Machine-learning estimates, not calculations

[ML-predicted HSE06] rutile TiO2, K_Ti-Zn_Ti complex: binding energy associated with K_Ti(+1) + Zn_Ti(-2) → K_Ti–Zn_Ti(-1) = 0.91 eV
[ML-predicted HSE06] monoclinic ZrO2, F on O's site next to interstitial Cu: binding energy associated with F_O(0) + Cu_i(-1) + e⁻ → F_O–Cu_i(-2) = 0.5 eV
[ML-predicted HSE06] monoclinic HfO2 [P21/c], Ca_Hf-Cd_Hf pair: binding energy (attraction positive) for Ca_Hf(0) + Cd_Hf(-1) → Ca_Hf–Cd_Hf(-1) = 1.04 eV
[ML-HSE06] SiGe, ordered as zinc blende (the real alloy is random), substitutional Be on the Si sublattice next to interstitial Be: neutral complex dissociation energy = 2.61 eV
[ML-predicted HSE06] diamond cubic Si [Fd-3m], nearest-neighbour pair of one Sb atom in place of a host Si atom and a single Se atom replacing Si: binding energy in the neutral charge state = 0.78 eV
[ML-HSE06] 4H-SiC, nearest-neighbour pair of S substituting for C and As substituting for Si: binding energy (positive if they attract) (As_Si(+1) + S_C(0) → As_Si–S_C(+1)) = 1.05 eV
[estimated HSE06] wurtzite GaN [P63mc], nearest-neighbour pair of F at a site normally held by N and interstitial K: complex binding energy, F_N(0) + K_i(+1) → F_N–K_i(+1) = 0.47 eV
[ML-HSE06] HfZrO4 [Pc], B_Zr-Cu_Zr complex, an ordered alloy: binding energy (positive if they attract) (B_Zr(-1) + Cu_Zr(-1) → B_Zr–Cu_Zr(-2)) = 0.76 eV
[surrogate HSE06] wurtzite ZnO, nearest-neighbour pair of a single F interstitial and interstitial K: binding energy (positive if they attract) (F_i(0) + K_i(+1) → F_i–K_i(+1)) = 0.38 eV
[estimated HSE06] α-quartz SiO2, Be on Si's site next to interstitial O: binding energy (positive if they attract) (Fermi level at mid-gap) = 1.3 eV
[ML-predicted HSE06] sapphire (Al2O3), Li on Al's site next to P on O's site: binding energy (positive if they attract) (Li_Al(0) + P_O(+3) → Li_Al–P_O(+3)) = 5.57 eV
[ML-HSE06] zinc-blende GaAs [F-43m], complex of substitutional calcium on the gallium sublattice and a V_Ga vacancy: energy lowering upon pairing, Ca_Ga(-1) + v_Ga(0) + h⁺ → Ca_Ga–v_Ga(0) = 1.02 eV
[ML-predicted HSE06] zinc-blende InP, N interstitial beside Zn on the In site: pair binding energy at total charge -1 = 0.3 eV
[estimated HSE06] monoclinic Ga2O3, Te_O-Ti_Ga complex: binding energy (positive if they attract) (Te_O(0) + Ti_Ga(+1) → Te_O–Ti_Ga(+1)) = 0.01 eV
[ML-HSE06] wurtzite AlN, N interstitial paired with the Ni-on-Al substitution at nearest-neighbour distance: defect-pair binding energy for Ni_Al(0) + N_i(+1) → Ni_Al–N_i(+1) = 1.33 eV
[ML-predicted HSE06] cubic BN, Nb on B's site next to Nb on B's site: binding energy (positive if they attract) (between neutral defects) = 1.72 eV